Machine-learning estimates, not calculations

SiC in F-43m, Ru migration by the interstitial mechanism, 3C, charge +4 by surrogate DFT-HSE06 -> migration barrier 3.67 eV